Surrogate-model predictions for possibly hypothetical materials (not calculations).

CuS/ZnTe (001) Schottky contact | ML-DFT-r2SCAN | areal energy density of the interface 0.38 J m⁻²
Sc6SiAs5 (P-3m1, #164), (01-14) face | an ML model of the study of adsorption in HSE06 (starting from r2SCAN's structures) | adsorption energy E_ads of H at the HSE06 level -0.52 eV
Al2Ga2Ho (I4/mmm, #139) | ML-DFT-r2SCAN | plasma energy 5.54 eV
BaSi2O2N2 (Pbcn, #60), C_N | ML-r2SCAN with HSE06 band edges (remark: further charges may be stable) | ε(+/0) − E_v 0.70 eV
BiSnCs (P-4m2, #115) | ML-DFT-r2SCAN | electronic contribution to the dielectric constant 11.3
NbIr3 on GaN(10-10) | ML-DFT-r2SCAN | areal energy density of the interface 2.28 J m⁻²
In0.75Ga0.25As0.9375Sb0.0625/Al0.9375Ga0.0625As0.3125Sb0.6875 heterojunction, coherently strained to (001)-oriented In0.75Ga0.25As0.9375Sb0.0625 | ML-HSE06 + SOC (remark: this method failed a lab check) | valence band step from Al0.9375Ga0.0625As0.3125Sb0.6875 to In0.75Ga0.25As0.9375Sb0.0625 -0.01 eV
ZrGe3 (Cmcm), Zr migration by the vacancy mechanism, path: the easiest | ML-r2SCAN on a learned potential's paths | diffusion energy barrier 2.35 eV
amorphous Al39Hf31Zr30 oxide | ML-r2SCAN+rVV10 (remark: a learned potential made the glass) | modulus of elasticity in tension 147 GPa
CuCo4Sc3Ge8 (C2, #5) | ML-DFT-r2SCAN | shear modulus μ 58 GPa
Ag2Li9Ra3Cl17 (Pnma, #62) | ML-DFT-r2SCAN | effective mass of holes 6.5 m_e
Cs3ReH8 (I-42m) | ML-DFT-r2SCAN | m_e* 1.35 m_e
CrAlLi3O5 (Pna2_1, #33) | ML-r2SCAN+U | shear modulus μ 46.0 GPa
TiFeAl (Pnma), (101) surface | ML-DFT-PBEsol | WF 4.11 eV
AgTeO4 (Pnma, #62) | ML-DFT-r2SCAN | m_e* 2.27 m_e
ZnYAsO (P4/nmm, #129), N_O | ML-DFT-HSE06 (remark: further charges may be stable) | ε(0/-) − E_v 0.00 eV